Surrogate-model predictions

estimated r2SCAN+rVV10 predicts that C2/m CoGe(001) on Fm-3m LiF(100) (remark: this method failed a lab check: work of separation) has a work of separation of 0.8 J/m².

estimated r2SCAN+rVV10 predicts that orthorhombic CaTi₂O₄ (001) on a β-Lu₂Si₂O₇ (110) substrate (remark: this method failed a lab check: work of separation) has a work of separation of 1.77 J/m².

estimated r2SCAN+rVV10 predicts that tetragonal Pd₄S (100) on a cubic ZnAl₂O₄ (111) substrate (remark: this method failed a lab check: work of separation) has a work of separation of 2.65 J/m².

estimated r2SCAN+rVV10 predicts that I4/mmm TiAl3(001) on Fm-3m Cu(111) has a work of separation of 3.45 J/m².

estimated r2SCAN+rVV10 predicts that P6/mmm TaB2(0001) on F-43m BP(111)A (remark: this method failed a lab check: work of separation) has a work of separation of 4.58 J/m².

estimated r2SCAN+rVV10 predicts that CuZn (110) on top of Bi₂O₃ (1̄01) (remark: this method failed a lab check: a work of adhesion's change between two substrates) has a work of separation of 0.82 J/m².

estimated r2SCAN+rVV10 predicts that cubic Nb₃Ge (100) on a cubic Nb₃Al₂C (100) substrate has a work of separation of 4.49 J/m².

estimated r2SCAN+rVV10 gives Fm-3m InTe(100) on Fm-3m Pt(100) a work of separation of 2.45 J/m².

estimated r2SCAN+rVV10 predicts that P42/nmc HfO2(101) on C2/m HgCdO2(100) has a work of separation of 1.69 J/m².

estimated r2SCAN+rVV10 gives Fd-3m LaNi2(111) on Pm-3m VIr3(111) a work of separation of 3.54 J/m².

estimated r2SCAN+rVV10 gives NiAl (110) on top of ZnO (101̄0) (remark: this method failed a lab check: a work of adhesion's change between two substrates) a work of separation of 1.68 J/m².

estimated r2SCAN+rVV10 gives orthorhombic Pt₂Ge₃ (201) on a β-CdUO₄ (010) substrate (remark: this method failed a lab check: work of separation) a work of separation of 1.04 J/m².

estimated r2SCAN+rVV10 predicts that cubic Fe (110) on an α-Ti₃AlC₂ (0001) substrate has a work of separation of 4.75 J/m².

estimated r2SCAN+rVV10 predicts that zinc-blende AlSb (110) on a cubic CuI (110) substrate has a work of separation of 0.88 J/m².

estimated r2SCAN+rVV10 predicts that rutile IrO₂ (110) on an anti-ThCr2Si2-type La₂BiO₂ (101) substrate has a work of separation of 2.47 J/m².

estimated r2SCAN+rVV10 gives hexagonal ZrB₂ (112̄0) on a rhombohedral Bi₂Se₃ (0001) substrate (remark: this method failed a lab check: work of separation) a work of separation of 1.51 J/m².

estimated r2SCAN+rVV10 predicts that bcc W (110) on a cubic LaSe (100) substrate has a work of separation of 1.98 J/m².

estimated r2SCAN+rVV10 predicts that tetragonal Co₂B (110) on a cubic NbO (100) substrate has a work of separation of 4.56 J/m².

estimated r2SCAN+rVV10 gives oP₁₀-CrB₄ (101) on a tetragonal TaP (001) substrate a work of separation of 5.26 J/m².

estimated r2SCAN+rVV10 predicts that orthorhombic AlGaN₂ (100) [wurtzite (11-20)] on an α-CdP₂ (100) substrate has a work of separation of 1.03 J/m².

estimated r2SCAN+rVV10 predicts that trigonal Ti₃O (0001) on a fluorite ThO₂ (111) substrate (remark: this method failed a lab check: work of separation) has a work of separation of 2.08 J/m².

estimated r2SCAN+rVV10 predicts that Pm-3m MgPd(110) on P-4m2 Si3Ge(210) [diamond structure (310)] (remark: this method failed a lab check: work of separation) has a work of separation of 2.24 J/m².

estimated r2SCAN+rVV10 predicts that tetragonal Sn (110) on a cubic CsF (110) substrate (remark: this method failed a lab check: work of separation) has a work of separation of 0.43 J/m².

estimated r2SCAN+rVV10 gives tetragonal TiAl (101) on a cubic Co₂MnSi (110) substrate a work of separation of 4.14 J/m².